# Output of a DFT surrogate for real and hypothetical materials (not simulated directly)

Q: What does ML-DFT (r2SCAN) give for Y$_2$NaS$_3$ [C2/m]?
A: The optical dielectric constant (imaginary part, 633 nm) is 0.9.